{"formula": "TiSi (210) with a Pt (111) overlayer", "xc": "ML-r²SCAN+rVV10", "remark": "this method failed a lab check", "interfacial work of separation [J/m2]": 4.55}
{"formula": "LiGaO₂ (100) with a Li (110) overlayer", "xc": "ML-r²SCAN+rVV10", "remark": "this method failed a lab check", "interfacial work of separation [J/m2]": 2.18}
{"formula": "WSi-terminated W₅Si₃ (110) with a Fe (110) overlayer", "xc": "ML-r²SCAN+rVV10", "remark": "this method failed a lab check", "interfacial work of separation [J/m2]": 4.70}
{"formula": "Li₃PO₄ (010) with a Re (0001) overlayer", "xc": "ML-r²SCAN+rVV10", "remark": "this method failed a lab check", "interfacial work of separation [J/m2]": 0.74}
{"formula": "ScN (001) with a CuAu (101) overlayer", "xc": "ML-r²SCAN+rVV10", "remark": "this method failed a lab check", "interfacial work of separation [J/m2]": 1.43}
{"formula": "C-terminated Ti₃AlC (001) with a Ca (111) overlayer", "xc": "ML-r²SCAN+rVV10", "remark": "this method failed a lab check", "interfacial work of separation [J/m2]": 1.82}
{"formula": "CoO-terminated PtCoO₂ (011̄1) with an Os (0001) overlayer", "xc": "ML-r²SCAN+rVV10", "remark": "this method failed a lab check", "interfacial work of separation [J/m2]": 2.95}
{"formula": "TaSi₂ (101̄1) with a W (110) overlayer", "xc": "ML-r²SCAN+rVV10", "remark": "this method failed a lab check", "interfacial work of separation [J/m2]": 4.46}
{"formula": "ScN (001) with a CoAl (110) overlayer", "xc": "ML-r²SCAN+rVV10", "remark": "this method failed a lab check", "interfacial work of separation [J/m2]": 1.58}
{"formula": "Ba(110) on YF3(001) (β-YF3 structure)", "xc": "ML-r²SCAN+rVV10", "remark": "this method failed a lab check", "interfacial work of separation [J/m2]": 0.82}
{"formula": "Ru-terminated RuSi (111) with a Co (0001) overlayer", "xc": "ML-r²SCAN+rVV10", "remark": "this method failed a lab check", "interfacial work of separation [J/m2]": 3.71}
{"formula": "VB (111) with a Pt (001) overlayer", "xc": "ML-r²SCAN+rVV10", "remark": "this method failed a lab check", "interfacial work of separation [J/m2]": 5.03}
{"formula": "RuB₂ (210) with a Rh (001) overlayer", "xc": "ML-r²SCAN+rVV10", "remark": "this method failed a lab check", "interfacial work of separation [J/m2]": 4.48}
{"formula": "YPO₄ (100) with a Li (110) overlayer", "xc": "ML-r²SCAN+rVV10", "remark": "this method failed a lab check", "interfacial work of separation [J/m2]": 0.85}
{"formula": "Pd(111) on MgF2(101) (rutile structure)", "xc": "ML-r²SCAN+rVV10", "remark": "this method failed a lab check", "interfacial work of separation [J/m2]": 0.59}
{"formula": "Sn-terminated Zr₂SnC (0001) with a Cu (001) overlayer", "xc": "ML-r²SCAN+rVV10", "remark": "this method failed a lab check", "interfacial work of separation [J/m2]": 2.71}
{"formula": "Ni₂Si (100) with a Bi (0001) overlayer", "xc": "ML-r²SCAN+rVV10", "remark": "this method failed a lab check", "interfacial work of separation [J/m2]": 1.37}
{"formula": "CuAu(101) on Si3N4(0001) (β-silicon nitride structure)", "xc": "ML-r²SCAN+rVV10", "remark": "this method failed a lab check", "interfacial work of separation [J/m2]": 1.43}
{"formula": "Si₂N₂O (010) with an Al₃Sc (111) overlayer", "xc": "ML-r²SCAN+rVV10", "remark": "this method failed a lab check", "interfacial work of separation [J/m2]": 2.10}
{"formula": "graphite-structured C (0001) with a Pb (111) overlayer", "xc": "ML-r²SCAN+rVV10", "remark": "this method failed a lab check", "interfacial work of separation [J/m2]": 0.37}
{"formula": "Os(0001) on VN(110) (rock salt structure)", "xc": "ML-r²SCAN+rVV10", "remark": "this method failed a lab check", "interfacial work of separation [J/m2]": 4.25}
{"formula": "BiOCl (001) with a Re (0001) overlayer", "xc": "ML-r²SCAN+rVV10", "remark": "this method failed a lab check", "interfacial work of separation [J/m2]": 0.56}
{"formula": "MoN (101̄0) with a Ga (010) overlayer", "xc": "ML-r²SCAN+rVV10", "remark": "this method failed a lab check", "interfacial work of separation [J/m2]": 1.80}
{"formula": "CuAu(101) on B-ended TaB2(0001) (aluminium diboride structure)", "xc": "ML-r²SCAN+rVV10", "remark": "this method failed a lab check", "interfacial work of separation [J/m2]": 2.57}